Estimated by a model fitted to DFT

When the tetragonal BaHfN2(001)/cubic Li2Se(110) interface is calculated with ML-r2SCAN+rVV10, the W_sep is 0.73 J/m^2. When the α-Tl(0001)/tetragonal CrO2(110) interface is calculated with ML-r2SCAN+rVV10, the W_sep is 1.1 J/m^2. We ran ML-r2SCAN+rVV10 on the SiC(100) [F-43m]/cubic Rb2Te(111) interface and found that its W_sep is 0.29 J/m^2. We ran ML-r2SCAN+rVV10 on the cuprite Cu2O(111)/trigonal CaMg2N2(0001) interface and found that its W_sep is 1.58 J/m^2. When the orthorhombic NiSi(001)/cubic V3Sb(110) interface is calculated with ML-r2SCAN+rVV10, the W_sep is 4.71 J/m^2. When the orthorhombic Ru5Si3(010)/trigonal ZrTe2(0001) interface is calculated with ML-r2SCAN+rVV10, the W_sep is 1.46 J/m^2. We ran ML-r2SCAN+rVV10 on the tetragonal BaS3(100)/cubic AlAs(111)A interface and found that its W_sep is 1.35 J/m^2. We ran ML-r2SCAN+rVV10 on I4/m CsAgO(110) on P42/mnm MnO2(110) and found that its W_sep is 0.74 J/m^2. When Cmcm La3TaO7(100) on Cmce Bi2TeO6(010) is calculated with ML-r2SCAN+rVV10, the W_sep is 1.15 J/m^2. We ran ML-r2SCAN+rVV10 on the face-centered cubic Pt(110)/orthorhombic Sc2Se3(001) interface (remark: this method failed a lab check: work of separation) and found that its W_sep is 1.9 J/m^2. We ran ML-r2SCAN+rVV10 on the β-Ta2N(11-2-1)/CsCl-type YAg(110) interface and found that its W_sep is 2.72 J/m^2. We ran ML-r2SCAN+rVV10 on the hexagonal Ru(0001)/cubic LaZn(110) interface and found that its W_sep is 3.45 J/m^2.